Rough figures, taken from calculations and perturbed at random

## In0.5Ga0.5As, with In and Ga in alternate (001) planes (the real alloy is mostly random), 1NN complex of a vacancy left by a missing In atom with Te occupying one As site
approximate HSE06 results
remark: v_In can rearrange into a lower defect
pair binding energy at total charge -1: 1.06 eV

## polar orthorhombic HfO2, Al_Hf-Ti_Hf pair
approximate HSE06 results
charge-conserving binding energy for Al_Hf(0) + Ti_Hf(0) → Al_Hf–Ti_Hf(0): 0.09 eV

## zinc-blende GaAs (space group F-43m), As at a site normally held by Ga with the As-on-Ga substitution as its nearest neighbour
approximate HSE06 results
energy lowering upon pairing, As_Ga(+1) + As_Ga(+1) → As_Ga–As_Ga(+2): -0.12 eV

## InGaZnO4 (space group P2/m), single O vacancy in the first coordination shell of Zn occupying one Ga site, an ordered alloy
approximate HSE06 results
pair binding energy for a Fermi level at the valence band's top: 0.54 eV

## alpha-quartz SiO2, complex of a Ge_Si substitution and substitutional Ge on the Si sublattice
approximate HSE06 results
binding energy in the neutral charge state: -0.1 eV

## hexagonal GaN, 1NN complex of C occupying one Ga site with an empty N lattice site
approximate HSE06 results
remark: C_Ga–v_N can rearrange into a lower defect
binding energy for all-neutral constituents: 1.57 eV

## HfZrO4 (space group Pc), Sr on Hf's site next to Ta on Hf's site, an ordered alloy
approximate HSE06 results
remark: some electrons of Sr_Hf–Ta_Hf(-5) may be the host's own; Sr_Hf–Ta_Hf(-5) may not be converged; some electrons of Ta_Hf(-3) may be the host's own
pair binding energy (Sr_Hf(-2) + Ta_Hf(-3) → Sr_Hf–Ta_Hf(-5)): -0.43 eV

## theta-Al2O3 (space group C2/m), Si substituting for Al paired with the Al vacancy at nearest-neighbour distance
approximate HSE06 results
remark: the host may rearrange around Si_Al–v_Al(0)
binding energy of the 0 complex: 0.17 eV